Properties predicted by machine learning for materials that may not exist.

With ML-DFT (r2SCAN), we obtain for the (100) surface of Ba3PI3 (I4132) an ionization potential (IP) of 4.06 eV. Calculations on the (310) surface of Ba6LaSc2Pa3S18 (P21/m) with ML-r2SCAN+rVV10 yield an ionization potential (IP) of 5.13 eV. With ML-DFT (r2SCAN), we obtain for the (001) surface of rubidium sodium tungsten oxide RbNa3WO5 (C2/m) an ionization potential (IP) of 3.77 eV. Calculations on the (0001) surface of GaO (R-3m) with ML-DFT (r2SCAN) yield an ionization potential (IP) of 6.44 eV. With ML-DFT (r2SCAN), we obtain for the (01-13) surface of Dy2O2(CN2) (P-3m1) (remark: 4f levels left out) an ionization potential (IP) of 5.50 eV. With ML-DFT (r2SCAN), we obtain for the (10-11) surface of Ba2H3Cl (P-3m1) an ionization potential (IP) of 4.22 eV. With ML-r2SCAN+rVV10, we obtain for the (010) surface of ordered MgTe0.25Se0.75 (Pmn21) an ionization potential (IP) of 6.31 eV. Calculations on the (110) surface of lithium copper nickel fluoride LiCuNiF6 (P42nm) with ML-r2SCAN+U yield an ionization potential (IP) of 8.52 eV. Calculations on the (2-1-12) surface of strontium yttrium oxide Sr6Y2O9 (P-31m) with ML-DFT (r2SCAN) yield an ionization potential (IP) of 3.90 eV. Calculations on the (001) surface of Ge3C2S2 (P42/nmc) with ML-r2SCAN+D4 yield an ionization potential (IP) of 5.27 eV. Calculations on the (211) surface of Ca3O(CO4) (I4/mcm) with ML-DFT (r2SCAN) yield an ionization potential (IP) of 4.55 eV. With ML-DFT (r2SCAN), we obtain for the (013) surface of barium scandium fluoride BaSc2F8 (I222) an ionization potential (IP) of 9.09 eV.